| Compound | Symmetry | Theory | Average imaginary part of the interband relative permittivity (800–2500 nm) |
|---|---|---|---|
| InC | No. 7 | ML-r2SCAN+rVV10 | 14 |
| SrAg2Si2 | No. 139 | ML-r2SCAN meta-GGA | 15 |